Estimates, from a fitted model

Columns: ML-estimated band gap [eV]; ML-estimated linear expansion coefficient [10⁻⁶/K]
P21/c Ba2MnSiO6: 2.55 10
Pb2Ge4O9F2: 4.10 10
LaAgSn3Se8: 1.11 14
SmSnTaO6: 4.07 5.3
Ca1.05Eu0.95CoO4: 1.87 10
N2I3: 1.52 40
ScSb(PbO3)2: 2.80 8
Co0.9Zn0.1I2O6: 3.42 22
Rb3Nb2PSe11: 1.54 28
KGeAsO5: 4.56 11
BGe: 1.28 7.5
Cc K4Al6Si3O17: 6.95 11
Na2Hf3AsO2F13: 5.91 16
Ba4PdO6: 1.87 13
Ag0.03Li0.97EuAsS3: 1.76 17
Ca3Si0.62Ge0.38O: 0.82 15